Surrogate-model predictions

We ran ML-estimated DFT (r2SCAN) on migration of the vanadium interstitial in ordered zinc-blende Si0.5Ge0.5 [No. 216] (neutral charge state) and found that its migration barrier is 1.5 eV.
We ran ML-r2SCAN on vacancy-mediated Cd_Si (V_Si partner) in NiSi [Pnma] (orthorhombic) and found that its energy barrier for diffusion (excluding formation) is 1.95 eV.
When Sr_Ca with a neighbouring V_Ca, q = -2 in CaF2 [Fm-3m] (fluorite-type) is calculated with estimated r2SCAN, the migration barrier is 2.51 eV.
When Ti on interstitial sites carrying total charge +4 in 4H-SiC is calculated with ML-predicted r2SCAN, the rate-limiting migration barrier is 2.43 eV.
When Fe on interstitial sites, q = +2 in silicon is calculated with surrogate r2SCAN, the migration energy is 0.69 eV.
We ran ML-estimated HSE06 on Bi migration by the interstitial mechanism in Ga2O3 [C2/m] (β-phase, charge +5) and found that its hopping barrier for long-range diffusion is 1.85 eV.
We ran ML-predicted r2SCAN on vanadium hopping between interstitial positions in indium phosphide (+5 charge state) and found that its migration barrier is 2.27 eV.
We ran estimated r2SCAN on the +2 state of the interstitial Re atom in ZnS [F-43m] (zinc-blende) and found that its migration barrier is 1.08 eV.
We ran estimated r2SCAN on vacancy-mediated Sc_C (V_C partner) in TaC [Fm-3m] (rock-salt) and found that its migration energy is 4.42 eV.
When P migration by the interstitial mechanism in ZnSe [F-43m] (zinc-blende, charge +3) is calculated with surrogate HSE06, the migration enthalpy is 1.28 eV.
We ran ML-estimated r2SCAN on Na on La moving with a neighbouring V_La [-5] in La2O3 [P-3m1] (hexagonal) and found that its migration barrier is 1.7 eV.
When Nb in interstitial configuration [+3] in germanium is calculated with surrogate r2SCAN, the energy barrier for diffusion (excluding formation) is 1.4 eV.